About these data: all values are estimated by a machine-learned model of the named method and are neither calculated nor measured. Some random noise has been added.

The entry for interstitial H trapped by the vacancy-centred BiV cluster in diamond cubic Si (Fd-3m) (remark: all defects neutral) records the ML-estimated HSE06 interstitial-to-cluster binding energy as about 2.10 eV.
At the ML-estimated HSE06 level, the binding energy Eb (neutral pair from neutral constituents, energy released on pairing) for the Na(Si)-Nb(Si) associate in diamond cubic silicon (Fd-3m, cubic) is 3.0 eV.
The binding energy (neutral defects, isolated defects minus complex) that ML-estimated HSE06 assigns to an iron–aluminum defect pair (Fe_Si–Al_Ge) in zinc-blende GeSi (an ordered alloy) is about 0.06 eV.
The ML-estimated HSE06 result for the total binding energy (energy released on assembling the neutral cluster from isolated neutral defects) of the dopant-decorated vacancy Sb2InV in Ge (germanium) is 3.92 eV.
What does ML-estimated HSE06 give for the association energy (neutral pair from neutral constituents, energy released on pairing) of Pd on Ge's site next to interstitial Na in diamond-cubic Ge (Fd-3m)? about 1.6 eV.
Note on Mn on Ge's site next to W on Si's site in zinc-blende SiGe (F-43m, an ordered alloy): association energy for neutral pair from neutral constituents (isolated defects minus complex) with ML-estimated HSE06 is 1.92 eV.
What does ML-estimated HSE06 give for the incremental binding energy (separate cluster and interstitial minus the combined complex, all neutral) of Pt at an interstitial site attached to a vacancy with two Be on neighbouring lattice sites in diamond-cubic Ge (Fd-3m)? about 3.9 eV.
The binding energy (positive if they attract) (between neutral defects) that ML-estimated HSE06 assigns to B on Si's site next to interstitial Nb in zinc-blende SiGe (F-43m, an ordered alloy) is 1.5 eV.
When an extra vanadium atom between lattice sites trapped by a vacant site bordered by one N in substitutional positions in diamond cubic Si (Fd-3m, cubic) is treated with ML-estimated HSE06, the trap binding energy (last interstitial only, all species neutral, positive if trapped) is about 3.5 eV.
The predicted complex binding energy (energy released on pairing) for neutral defects for the (Au(Ge) + In(Ge)) complex in diamond-cubic Ge, using ML-estimated HSE06, is about 0.6 eV.
Modelling Ni on Si's site next to interstitial O in zinc-blende SiGe (F-43m, an ordered alloy) with ML-estimated HSE06, one finds that the E_bind (neutral defects, > 0 is attractive) is about 0.47 eV.
The ML-estimated HSE06 data give the Eb (energy released on pairing) for neutral pair from neutral constituents for W on Ge's site next to interstitial Pd in diamond-cubic Ge (Fd-3m) as 1.04 eV.
The cluster binding energy (isolated neutral vacancy and dopants minus the neutral cluster) that ML-estimated HSE06 assigns to the vacancy-dopant cluster MgSb3V in α-Ge is about 6.3 eV.
Based on ML-estimated HSE06, the total binding energy (fully separated minus clustered, neutral charge states throughout) for a vacant site bordered by one B and two Sb in substitutional positions in germanium is estimated at 3.4 eV.
The table lists the ML-estimated HSE06 binding energy (positive if they attract) (between neutral defects) for the Hf–Co complex (Hfᵢ–Co_Si) in zincblende Si₀.₅Ge₀.₅ (F4̄3m, alloy in an ordered configuration) as 2.56 eV.
The ML-estimated HSE06 value of the binding energy (positive if they attract) (between neutral defects) for C on Ge's site next to Pd on Ge's site in zinc-blende SiGe (F-43m, an ordered alloy) is about 0.3 eV.
Evaluating the E_bind (positive if bound) for neutral defects for the Ru-Mn pair (Ru_Ge–Mnᵢ) in zincblende SiGe (F4̄3m, ordered mixed crystal) with ML-estimated HSE06 gives 1.7 eV.
